compound  space group  case  theory  remark  result
Au9Ti7Zn15  #144  -  ML-DFT (r2SCAN)  -  width of the hyperbolic frequency range 0.000 eV
CsTaSe2S2  P1  -  ML-r2SCAN+rVV10  -  κ_min 0.299 W m-1 K-1
BaGe3O9Sn  #188  -  ML-r2SCAN shifted to the HSE06 gap  -  n at 589 nm 1.73
Fe3O8Zn2  #12  -  ML-r2SCAN+U  -  equivalent Debye temperature for the first phonon frequency moment 689 K
ZrOS  P213  F on O's site  ML-hybrid DFT (HSE06)  further charges may be stable  E_c − ε(0/1−) 0.05 eV
Ge2La2NiSn4  #194  -  ML-DFT (r2SCAN)  -  atomic volume 24.7 Å^3/atom
CoGe3Sc3  #12  -  ML-DFT (r2SCAN)  -  largest local spin moment inside an integration sphere 1.00 μB
Mo4Nb3W9  #10  -  ML-DFT (r2SCAN)  -  d ln μ/d ln V of the magnetic moment μ 7.57
Na3O8ScV2  #164  -  ML-DFT (r2SCAN)  -  electron effective mass along the c axis 3.9 m_e
BaLaZn4  #44  -  ML-DFT (r2SCAN)  -  imaginary part of the interband dielectric function at 5 eV 5.45
NiSc6Y2Zn2  #1  -  ML-DFT (r2SCAN)  -  elastic tensor component C11 105 GPa
GdLa3O9Sr3  #40  -  ML-hybrid DFT (HSE06)  -  R (below E_g) 0.100